Machine-learning estimates, not calculations

Formula & Space group & System & Theory & Remark & Result \\
\hline
zinc-blende ZnSe & F-43m & Li on Zn's site next to interstitial Na & surrogate HSE06 & - & binding energy E$_{b}$ (isolated defects minus complex) for E$_{F}$ at the VBM 0.58 eV \\
monoclinic hafnium(IV) oxide & - & complex formed by an O antisite on the Hf site and As on the Hf site & ML-predicted HSE06 & - & binding energy E$_{b}$ (isolated defects minus complex) for As$_\text{Hf}^{•}$ + O$_\text{Hf}^{×}$ → (As$_\text{Hf}$-O$_\text{Hf}$)$^{•}$ 0.76 eV \\
4H-carborundum & - & complex formed by Cl on the C site and Be on the C site & ML-HSE06 & - & binding energy E$_{b}$ (isolated defects minus complex) for neutral pair from neutral constituents 4.62 eV \\
tetragonal rutile tin(IV) oxide & - & complex formed by the Li interstitial and the Cu interstitial & ML-predicted HSE06 & - & binding energy E$_{b}$ (isolated defects minus complex) for neutral pair from neutral constituents -0.08 eV \\
monoclinic zirconium(IV) oxide & - & complex formed by the Fe interstitial and F on the O site & estimated HSE06 & shallow levels aren't counted & charge-state transition level (3+/2+) referenced to the VBM 2.06 eV \\
wurtzite ZnO & P63mc & Al on Zn's site next to Mo on Zn's site & estimated HSE06 & - & binding energy E$_{b}$ (isolated defects minus complex) for E$_{F}$ at the VBM -1.41 eV \\
aluminium nitride (AlN) & - & complex formed by the C interstitial and Hf on the Al site & surrogate HSE06 & - & binding energy E$_{b}$ (isolated defects minus complex) for E$_{F}$ at midgap 0.79 eV \\
hexagonal germanium(IV) oxide & - & complex formed by the F interstitial and C on the Ge site & ML-HSE06 & - & binding energy E$_{b}$ (isolated defects minus complex) for neutral pair from neutral constituents 0.99 eV \\
HfZrO4 & Pc & C on O's site next to S on O's site, an ordered alloy & estimated HSE06 & - & binding energy E$_{b}$ (isolated defects minus complex) for C$_\text{O}^{••}$ + S$_\text{O}^{×}$ → (C$_\text{O}$-S$_\text{O}$)$^{••}$ 1.55 eV \\
germanium (Ge) & - & complex formed by the Be interstitial and a N substitutional & ML-estimated HSE06 & - & binding energy E$_{b}$ (isolated defects minus complex) for E$_{F}$ at the CBM 1.87 eV \\
tantalum(III) nitride (TaN) & P$\bar{6}$m2, No. 187 & V$_\text{N}$-mediated K$_\text{N}$ diffusion, WC-type & surrogate r²SCAN & - & migration barrier 4.18 eV \\
sapphire (aluminum(III) oxide) & - & complex formed by the F interstitial and C on the Al site & ML-estimated HSE06 & shallow levels aren't counted & charge-state transition level (2+/+) referenced to the VBM 0.77 eV \\
gallium monoarsenide (GaAs) & - & complex formed by the Ga vacancy and Cd on the Ga site & ML-HSE06 & - & binding energy E$_{b}$ (isolated defects minus complex) for E$_{F}$ at midgap -0.12 eV \\
hafnon (hafnium(IV) silicate) & - & complex formed by Sc on the Hf site and As on the Si site & ML-estimated HSE06 & - & binding energy E$_{b}$ (isolated defects minus complex) for E$_{F}$ at the VBM -0.05 eV \\
elemental silicon (Si) & - & complex formed by the Mn interstitial and a P substitutional & surrogate HSE06 & - & binding energy E$_{b}$ (isolated defects minus complex) for E$_{F}$ at the VBM -0.72 eV \\
hexagonal lanthanum sesquioxide & P$\bar{3}$m1, No. 164 & complex formed by Zn on the La site and C on the La site & estimated HSE06 & shallow levels aren't counted & charge-state transition level (2-/4-) referenced to the VBM 4.15 eV \\